amorphous Si72Ta28 oxynitride with 36% N by ML-HSE06 (remark: a learned potential made the glass) -> predicted gap with tail states 3.28 eV
intermetallic YCuZn (010) (#12) by ML-r2SCAN -> surface formation energy 1.40 J m⁻²
pabstite (BaSnSi₃O₉), temperature: 300 by ML-r2SCAN -> average lattice thermal conductivity κL at 300 K without isotope scattering (Boltzmann transport equation, r2SCAN) 3.5 W/m·K
barium arsenide Ba₃As₁₄ (#166), As(Ba), in the growth that favours it most by ML-r2SCAN with HSE06 band edges (remark: further charges may be stable) -> defect formation energy E^f for a mid-gap Fermi level 1.11 eV
amorphous La₀.₆₁Si₀.₃₉O₁.₆₉₅ by an ML model of a learned potential -> mass per unit volume 5.03 g/cm^3
CdTe/Cd0.8125Mg0.1875Te on InSb(110) by ML-HSE06 + SOC (remark: this method failed a lab check) -> conduction band step from the first layer to the second layer 0.16 eV
zinc telluride ZnTe (#136), (100) slab by ML-r2SCAN -> IP 5.58 eV
cubic SrTe(100) on orthorhombic FeSe₂(010) by ML-r2SCAN+rVV10 with HSE06 band edges -> valence band step from the substrate to the film -0.14 eV
SrCuF4 (I4/mcm), at 300 K by ML-r2SCAN -> isotope-pure lattice thermal conductivity (LTC) 3.8 W/m·K
Mg₂Ge₃O₈ (#166) by ML-r2SCAN -> ΔHf -2.19 eV atom⁻¹
zinc beryllium telluride Zn₃BeTe₄ (#121) by ML-TASK -> predicted energy gap 3.06 eV
intermetallic HfTiCu₂Hg₄ (#99) by ML-r2SCAN -> ΔHf -0.01 eV atom⁻¹
Cd₃SiO₅ (#2) by ML-r2SCAN -> predicted energy gap 1.49 eV
gadolinium copper oxide GdCuO₂ (#194), (21-30) slab, from the bulk band edges by ML-HSE06 -> IP 5.10 eV
yttrium cobalt silicide YCo₃Si₂ (#191), (11-21) slab by ML-r2SCAN -> work function φ 4.26 eV
C₁₂H₉Cl₃INO (#2) by ML-r2SCAN+rVV10 -> ΔHf -0.10 eV atom⁻¹
barium hafnium antimonide BaHfSb₂ (#166), (0001) slab by ML-r2SCAN+rVV10 -> work function φ 1.61 eV
Ir (#225), isolated Ca impurity by ML-r2SCAN -> dissolution energy from the elemental solute 0.84 eV
Fe2NiMoPd2Pt (Pmm2) by ML-r2SCAN -> B0 210 GPa
junction between InGaAs (In fraction 0.625) and AlAsSb (Sb fraction 0.75), coherently strained to (001)-oriented InP by ML-HSE06 + SOC (remark: this method failed a lab check) -> conduction band step from the first layer to the second layer 0.96 eV
intermetallic SmGa₂ (#74) by ML-r2SCAN -> electron-phonon resistivity at 300 K 36.5 μΩ-cm
iron tantalum telluride FeTa₂Te₆ (#11) by ML-r2SCAN+rVV10 -> ΔHf -0.31 eV atom⁻¹
Rb₂MgHF₃ (#71) by ML-r2SCAN+U and HSE06 -> ε∞ 2.25
NH₄ScF₄ (#135) by ML-r2SCAN+rVV10 (remark: without LO-TO splitting) -> highest phonon wavenumber at q = 0 (without LO–TO splitting) 3519 cm-1
Mg4SnIrIn2 (P-6m2) by ML-r2SCAN -> predicted energy gap 0.00 eV
junction between β-Ga₂O₃ and β-Al₀.₂₅In₀.₅Ga₁.₂₅O₃, coherently strained to (001)-oriented β-AlGaO₃ by an ML model of a dielectric-dependent hybrid + SOC (remark: this method failed a lab check) -> valence band step from the second layer to the first layer -0.28 eV
Ba2Pt6ZnB (R-3m), (11-20) surface by an ML model of the study of adsorption in HSE06 (starting from r2SCAN's structures) -> HSE06 adsorption energy of COOH -1.72 eV
Ni2Nb2O7 (C2/m), interstitial O, in the growth that favours it most by ML-r2SCAN with HSE06 band edges (remark: further charges may be stable) -> defect formation energy E^f for a mid-gap Fermi level 1.76 eV
Sc₂ON (#194), V(O) migration, path: the easiest by ML-r2SCAN on a learned potential's paths -> migration barrier 2.77 eV
calcium vanadium oxide CaV₂O₆ (#12), La(Ca) by ML-r2SCAN with HSE06 band edges (remark: further charges may be stable) -> (0/−1) acceptor level above the valence band 4.27 eV
magnesium beryllium telluride MgBe₇Te₈ (#216), Be hopping between interstitial positions, ion charge: 2, path: the easiest by ML-HSE06 on a learned potential's paths -> migration barrier 0.49 eV
amorphous As₃₁Ge₁₆Te₅₃ by ML-r2SCAN+rVV10 (remark: a learned potential made the glass) -> density (d) 5.27 g/cm^3